Properties predicted by machine learning for possibly hypothetical materials:

formula, space group, system, functional, remark, result
Nb3O3S12Sc2Te3, C2/m, point defect Zr_Sc, ML-r²SCAN with HSE06 band edges, further charges may be stable, trap level Et − Ev (+1/0) 0.90 eV
film of cubic niobium (110) on hexagonal molybdenum ditelluride (0001), -, -, ML-r²SCAN+rVV10, this method failed a lab check, separation work 1.46 J/m2
B8Mn4MoO32Te3, Cmmm, -, ML-r²SCAN+U and HSE06, -, high-frequency relative permittivity 4.09
Ag3AsMoO14Te3 (011) surface, P2_12_12_1, -, ML-r²SCAN, -, γ_surf 0.39 J/m2
a-Sr0.39Zr0.28Si0.21Al0.12O0.71N0.56, -, -, ML-r²SCAN with HSE06's shift, a learned potential made the glass; this method failed a lab check, estimated Tauc-plot optical bandgap 3.55 eV
film of hexagonal zinc oxide (10-10) on tetragonal zinc tin antimonide (110), -, -, ML-r²SCAN+rVV10, this method failed a lab check, separation work 0.88 J/m2
copper diselenide/aluminum arsenide (001) interface, -, -, ML-r²SCAN, -, specific interfacial energy 0.07 J/m2
TiSi, Cmcm, -, ML-r²SCAN, -, bulk resistivity at room temperature 17.9 μΩ-cm
Lu2S4Zn, Pnma, -, ML-r²SCAN+rVV10, -, bulk modulus B 77 GPa
Ge3Sc2Zr (001) surface, Cmcm, -, ML-r²SCAN, -, work function φ 3.65 eV
Ba2Ge2O7Pb (101) surface, P-42_1m, -, an ML model of the study of adsorption in HSE06+D4 (starting from r²SCAN's structures), -, CO adsorption energy (HSE06+D4) -0.51 eV
amorphous Si47Al33B20 oxide, -, -, ML-r²SCAN+rVV10, a learned potential made the glass, modulus of elasticity 68 GPa